Crystal & Symmetry & System & Theory & Remark & Result \\
\hline
Pb$_{3}$MgSe$_{4}$ & P3m1 & hydrogen in an interstitial position & an ML model of the study of a defect (r²SCAN+rVV10, against HSE06's band edges) & further charges may be stable & defect formation energy at mid-gap under the most favorable growth conditions 1.44 eV \\
CdTe & Pmmn & scandium substitutional on cadmium, in the growth that favours it most & ML-r²SCAN+rVV10 with HSE06 band edges & further charges may be stable & ΔH$_{f}$ (E$_{F}$ = E$_{VBM}$ + E$_{g}$/2) 0.66 eV \\